# Estimates from a network trained on simulations for known or invented materials (not simulated directly)

Crystal & Functional & Shortest interfacial contact distance [angstrom] \\
\hline
SrNb6O16(010)/LiC(011) junction & ML-r2SCAN+rVV10 & 1.8 \\
hafnium ditelluride (0001)/Ag2BaSnS4(010) junction & ML-r2SCAN+rVV10 & 3.5 \\
iridium oxide (110)/iron diphosphide (101) junction & ML-r2SCAN+rVV10 & 1.6 \\
F-43m CdTe(100) on Fm-3m RbF(100) & ML-r2SCAN+rVV10 & 2.3 \\